ML estimates for known or invented materials:

[ML-r2SCAN] Y3Ta/amorphous HfSiO4 stack (remark: a learned potential made the glass): unrelaxed interfacial separation energy per unit area = 3.2 J/m2
[ML-r2SCAN] GaPb on amorphous HfO2 (remark: a learned potential made the glass): unrelaxed interfacial separation energy per unit area = 0.3 J/m2
[ML-r2SCAN] largely disordered Tl/amorphous Al2O3 stack (remark: a learned potential made the glass): unrelaxed interfacial separation energy per unit area = 0.3 J/m2
[ML-r2SCAN] WLa/amorphous SiO2 stack (remark: a learned potential made the glass): unrelaxed interfacial separation energy per unit area = 2.4 J/m2
[ML-r2SCAN] BiPd/amorphous Al2O3 stack (remark: a learned potential made the glass): unrelaxed interfacial separation energy per unit area = 0.1 J/m2
[ML-r2SCAN] BiMo/amorphous HfO2 stack, with 7 interfacial O atoms per nm² (remark: a learned potential made the glass): unrelaxed interfacial separation energy per unit area = 2.1 J/m2
[ML-r2SCAN] Ga3Sc/amorphous Al2O3 stack (remark: a learned potential made the glass): unrelaxed interfacial separation energy per unit area = 1.4 J/m2
[ML-r2SCAN] CoRh/amorphous HfO2 stack, with 4.5 interfacial O atoms per nm² (remark: a learned potential made the glass): unrelaxed interfacial separation energy per unit area = 2.3 J/m2
[ML-r2SCAN] crystalline TiZr on amorphous SiO2 (remark: a learned potential made the glass): unrelaxed interfacial separation energy per unit area = 3.5 J/m2
[ML-r2SCAN] crystalline MoSc/amorphous Al2O3 stack (remark: a learned potential made the glass): unrelaxed interfacial separation energy per unit area = 4.2 J/m2
[ML-r2SCAN] Zn3Mo/amorphous ZrO2 stack, with 7 interfacial O atoms per nm² (remark: a learned potential made the glass): unrelaxed interfacial separation energy per unit area = 2.8 J/m2
[ML-r2SCAN] crystalline Rh3Au on amorphous HfO2 (remark: a learned potential made the glass): unrelaxed interfacial separation energy per unit area = 1.2 J/m2
[ML-r2SCAN] HfTl/amorphous ZrO2 stack (remark: a learned potential made the glass): unrelaxed interfacial separation energy per unit area = 2.0 J/m2
[ML-r2SCAN] IrPd/amorphous SiO2 stack (remark: a learned potential made the glass): unrelaxed interfacial separation energy per unit area = 0.4 J/m2
[ML-r2SCAN] IrSi3/amorphous SiO2 stack (remark: a learned potential made the glass): unrelaxed interfacial separation energy per unit area = 0.7 J/m2
[ML-r2SCAN] largely disordered Zr3Pt/amorphous ZrO2 stack, with 4.5 interfacial O atoms per nm² (remark: a learned potential made the glass): unrelaxed interfacial separation energy per unit area = 4.1 J/m2